Estimates, from a fitted model

# ML-estimated bulk modulus [GPa]; ML-estimated average atomic volume [Å³]; ML-estimated highest phonon frequency [wavenumbers]; ML-estimated Debye temperature [kelvins]
TiCuNi | 148, 12.9, 284, 400
YGa12Os4 | 128, 16.7, 287, 327
Sr11In6S3 | 36.1, 33, 224, 214
Ce2MnSe4 | 60, 26, 225, 220
Zr2TiS | 125, 18.6, 388, 336
PdN2 | 127, 10.3, 1139, 421
YbMn2Zn2 | 64, 18.3, 241, 266
Fe3SiH6O8 | 82, 8.7, 2839, 522